| formula | space group | system | theory | remark | result |
|---|---|---|---|---|---|
| tetragonal CaCu2Si2 | I4/mmm, no. 139 | (001) facet | ML-r2SCAN meta-GGA | - | scalar surface stress ½ Tr f (positive if tensile) 0.03 N/m |
| orthorhombic TaZrMn14 | Cmmm, no. 65 | - | ML-r2SCAN meta-GGA | - | ρλ figure of merit along the worst transport axis 47.5 ×10⁻¹⁶ Ω m² |
| Pr4IrRb | P4/mcc | - | ML-r2SCAN meta-GGA | - | imaginary dielectric function ε_2 (interband only) at 1.25 eV 25.9 |
| NbIn5Al | P2/m | - | ML-r2SCAN meta-GGA | - | width of the hyperbolic region 0.000 eV |
| SrInBi | P4/nmm | - | ML-r²SCAN+rVV10 | - | R at λ = 550 nm 45.8 % |
| amorphous Ge oxynitride with 43% N | - | - | ML-r²SCAN with HSE06's shift | a learned potential made the glass; this method failed a lab check | refractive index n at λ = 633 nm 1.980 |
| CaGa7Ru2C3 | Pmma | - | ML-r2SCAN meta-GGA | - | R at λ = 633 nm 46.2 % |
| monoclinic SrAg3In6 | P21/m, no. 11 | - | ML-r2SCAN meta-GGA | - | wavelength of the reflectance dip 545 nm |